In place of calculations or measurements, all entries below give a machine-learned model's estimate of what the named method would yield. Some random noise has been added.

We consider an interstitial scandium atom located at the Si3Ge (001)/Sc2O3 boundary (remark: an idealized interface; a learned potential made the glass), for which the estimated r2SCAN best-site segregation energy (interface minus semiconductor interior) is -3.9 eV.
The predicted bulk-to-interface segregation energy for the Co/Ge (110) heterointerface hosting indium substituting for Ge (remark: an idealized interface), using estimated r2SCAN, is -1.2 eV.
For the W_i defect at the interface of Si (110) with an overlayer of BaGe6 (remark: an idealized interface), we find the estimated r2SCAN segregation energy per atom (most stable interface position minus a position inside the semiconductor) to be -1.0 eV.
Here the interfacial dopant segregation energy for interstitial chromium at an interface site in the ZrGe (FeB type)/Ge (001) stack (remark: an idealized interface) is given by estimated r2SCAN as -2.99 eV.
Using estimated r2SCAN, we find that the dopant segregation energy (positive if the dopant prefers the semiconductor interior to every interface site) for sulfur substituting for Si at the junction of Nb6C5 and Si (111) (remark: an idealized interface) is -3.1 eV.
The estimated r2SCAN value of the best-site segregation energy (interface minus semiconductor interior) for the Cl_i defect at the interface that Si (111) forms with Ga (remark: an idealized interface) is -3.7 eV.
Result for a single aluminum interstitial at the interface of Ge (110) with an overlayer of Re (hcp) (remark: an idealized interface), estimated r2SCAN level, energy of segregation (dopant at the optimal interface site minus dopant in the semiconductor): about -3.7 eV.
The estimated r2SCAN value of the bulk-to-interface segregation energy for a single magnesium atom replacing Si at the plane of contact between Mg and Si (110) (remark: an idealized interface) is -2.5 eV.
The estimated r2SCAN value of the solute segregation energy (energy with the dopant at its preferred interface site less that with it in the semiconductor) for bismuth on the Si sublattice at the interface that Si (001) forms with RuZn3 (relaxed from COD 7007706) (remark: an idealized interface) is about -0.82 eV.
In the estimated r2SCAN description of cobalt at an interstitial site in the interfacial region of Cr/SiGe (110) (remark: an idealized interface), the interface segregation energy is about -2.3 eV.
The value we adopt for the estimated r2SCAN dopant segregation energy (positive if the dopant prefers the semiconductor interior to every interface site) of the Ag (fcc)/Ge (111) heterointerface hosting the C_i defect (remark: an idealized interface) is -0.73 eV.
For a substitutional selenium atom at the interface of Ni3Sn4 on Ge (110) (remark: an idealized interface), we find the estimated r2SCAN segregation energy per atom (most stable interface position minus a position inside the semiconductor) to be about -1.7 eV.
As for indium on a host lattice site where YRh meets Si (111) (remark: an idealized interface), the dopant segregation energy (positive if the dopant prefers the semiconductor interior to every interface site) with estimated r2SCAN comes out at about -1.7 eV.
For reference, the estimated r2SCAN bulk-to-interface segregation energy for aluminum occupying one Ge site at the interface between HfSi2 and Ge (110) (remark: an idealized interface) is -0.6 eV.
For the dopant segregation energy (best interface site relative to the semiconductor interior, negative if the interface is preferred) for an interstitial iron atom at the interface that Ge (111) forms with Bi (remark: an idealized interface), the estimated r2SCAN value is about -1.0 eV.
